Machine-learning estimates:

Ag4Ti9As18 (P-1) was studied in ML-DFT (PBEsol), where its formation enthalpy equals -0.55 eV atom⁻¹.
Within ML-r2SCAN with hybrid band edges, a-P2Zr2O7/silicon (remark: a learned potential made the glass; this method failed a lab check) is found to have a conduction band discontinuity (P2Zr2O7 minus Si) of 2.10 eV.